formula, space group, functional, modulus of elasticity in shear [GPa]
Ca2Pd4InAs3, #115, ML-r²SCAN, 23
Nb3Co7IrPt, P-31m, ML-r²SCAN, 93
Zn8Pb4Se3S9, #5, ML-r2SCAN+rVV10, 23
YC3N5, #8, ML-r2SCAN+rVV10, 34
AuHg2InS4, #217, ML-r²SCAN, 12
Nb2Zn2NiIrAu2, #22, ML-r²SCAN, 46
CeMg2CrC2N2, #194, ML-GGA-PBEsol, 81
sodium hafnate, #15, ML-r²SCAN, 60
lanthanum fluoride selenide, #129, ML-r²SCAN, 44
CsRbPa2As4, #2, ML-r2SCAN+rVV10, 19
Sr3Ni4Ga4, I-43m, ML-r²SCAN, 40
K4Na2Si10Ge5As18, I-43m, ML-r2SCAN+rVV10, 26
Ta3NbNi8As12, #62, ML-r2SCAN+rVV10, 74
Ag2SeS3, P21, ML-r2SCAN+rVV10, 14
TlYHgTe3, #63, ML-r2SCAN+rVV10, 14
La4IrTe3, #65, ML-r2SCAN+rVV10, 27
CaGa2SiO6, #2, ML-r²SCAN, 59
GaZr2MoN5, #38, ML-r²SCAN, 119
K4TeO5, #2, ML-r²SCAN, 23
ScV2O6, #4, ML-r2SCAN+U, 77
Cs3Cr3Bi2S9, P63/m, ML-r²SCAN, 18
Be(NH3)4Cl2, Pna21, ML-r2SCAN+rVV10, 7
Zr6AuGa, #164, ML-r²SCAN, 47
La3Ga2Al4, #12, ML-r2SCAN+rVV10, 53